(0001)-oriented Mg$_{4}$Zr$_{3}$N$_{4}$ surface (space group No. 164) by an ML model of the study of adsorption in HSE06+D4 (starting from r2SCAN's structures) => ΔE$_{ads}$(OH) at the HSE06-D4 level -2.14 eV
(10-3)-oriented Cd$_{6}$Si surface (space group No. 11) by ML-RPBE => E$_{ads}$(H) from RPBE 0.26 eV
(100)-oriented Ta$_{3}$NbGe$_{6}$W$_{2}$ surface (space group No. 14) by ML-RPBE => E$_{ads}$(O) from RPBE -0.73 eV
(010)-oriented Hf$_{3}$OSe$_{2}$ surface (space group No. 71) by an ML model of the study of adsorption in HSE06 (starting from r2SCAN's structures) => hybrid-DFT (HSE06) adsorption energy for *H -0.67 eV
(211)-oriented Pd$_{2}$ZnAl surface (space group No. 123) by ML-r²SCAN => *CO adsorption energy ΔE from r2SCAN -0.84 eV
(130)-oriented ThNi$_{5}$Pt$_{3}$ surface (space group No. 63) by ML-RPBE => E$_{ads}$(S) from RPBE -2.06 eV
(231)-oriented TiCr$_{2}$Sn$_{2}$Ge$_{2}$Mo surface (space group No. 87) by ML-RPBE => E$_{ads}$(N) from RPBE -0.72 eV
lithium scandium oxide (LiScO$_{2}$) (space group No. 122), (110)-oriented surface by an ML model of the study of adsorption in HSE06+D4 (starting from r2SCAN's structures) => ΔE_O* (HSE06+D4) 1.87 eV
(102)-oriented La$_{3}$CoBi surface (space group No. 140) by ML-RPBE => E$_{ads}$(H) from RPBE -0.70 eV
Sc3Te4 (space group Pm-3m), (100) surface by ML-r²SCAN => *CO adsorption energy ΔE from r2SCAN -0.85 eV
(110)-oriented WGe$_{4}$Pt$_{4}$ surface (space group No. 139) by ML-RPBE => E$_{ads}$(S) from RPBE -0.59 eV
(10-12)-oriented LiHf$_{4}$B$_{6}$ surface (space group No. 187) by an ML model of the study of adsorption in HSE06+D4 (starting from r2SCAN's structures) => ΔE_H* (HSE06+D4) -1.41 eV
(110)-oriented Zr$_{3}$Ag surface (space group No. 221) by ML-r²SCAN => E$_{ad}$ of H using r²SCAN -1.08 eV
(40-1)-oriented Pt$_{5}$Ge surface (space group No. 12) by ML-r²SCAN => *NH$_{3}$ adsorption energy ΔE from r2SCAN -1.15 eV
HfAlSb₂W₇N₁₂ (space group Pmmm), (001) slab by an ML model of the study of adsorption in HSE06+D4 (starting from r2SCAN+rVV10's structures) => ΔE_O* (HSE06+D4) 0.56 eV
(201)-oriented SiPdRu$_{3}$Au surface (space group No. 65) by an ML model of the study of adsorption in HSE06+D4 (starting from r2SCAN+D4's structures) => ΔE_H* (HSE06+D4) -0.77 eV
CsCuI2 (space group P3m1), (11-20) surface by an ML model of the study of adsorption in HSE06 (starting from r2SCAN's structures) => CO adsorption energy (HSE06) -0.41 eV
(0001)-oriented AgZn$_{8}$Ga$_{6}$ surface (space group No. 148) by ML-RPBE => E$_{ads}$(H) from RPBE 0.42 eV
(10-14)-oriented Ti$_{4}$C$_{3}$ surface (space group No. 166) by ML-RPBE => E$_{ads}$(H) from RPBE -1.05 eV
(110)-oriented kesterite-type copper magnesium tin selenide surface by ML-r²SCAN => E$_{ad}$ of O using r²SCAN 1.13 eV
(100)-oriented Nb$_{4}$ZnC$_{2}$ surface (space group No. 63) by an ML model of the study of adsorption in HSE06 (starting from r2SCAN+rVV10's structures) => hybrid-DFT (HSE06) adsorption energy for *C 0.97 eV
(101)-oriented Ta$_{5}$Se$_{4}$ surface (space group No. 87) by ML-r²SCAN => E$_{ad}$ of H using r²SCAN -0.35 eV
(100)-oriented Ta$_{4}$Cr$_{14}$N$_{21}$ surface (space group No. 119) by ML-RPBE => E$_{ads}$(C) from RPBE 2.65 eV
(0001)-oriented Ta$_{3}$Hg$_{2}$C$_{2}$ surface (space group No. 166) by an ML model of the study of adsorption in HSE06+D4 (starting from r2SCAN's structures) => ΔE_O* (HSE06+D4) 2.19 eV
(10-10)-oriented NaSr$_{2}$C$_{6}$S$_{2}$ surface (space group No. 156) by ML-r²SCAN => *OH adsorption energy ΔE from r2SCAN -1.31 eV
(10-10)-oriented CaAl$_{4}$C$_{3}$ surface (space group No. 194) by ML-RPBE => E$_{ads}$(H) from RPBE -0.56 eV
(010)-oriented HfTa$_{5}$ surface (space group No. 65) by ML-RPBE => *CH$_{3}$ adsorption energy ΔE from RPBE -0.05 eV
(110)-oriented SrCaGa$_{3}$Ge$_{3}$Pd$_{2}$ surface (space group No. 3) by ML-RPBE => E$_{ads}$(H) from RPBE -0.09 eV
FeCo4ZnSi2 (space group P4/mmm), (201) surface by ML-RPBE => *CO adsorption energy ΔE from RPBE -1.69 eV
(001)-oriented Zn$_{2}$Si$_{2}$AsSb$_{3}$ surface (space group No. 5) by ML-RPBE => E$_{ads}$(N) from RPBE 0.47 eV
(110)-oriented Zr$_{14}$Zn$_{8}$GeAs$_{9}$ surface (space group No. 99) by ML-r²SCAN => E$_{ad}$ of O using r²SCAN -2.45 eV
YRhSi2 (space group Cmcm), (131) surface by ML-RPBE => E$_{ads}$(N) from RPBE -0.90 eV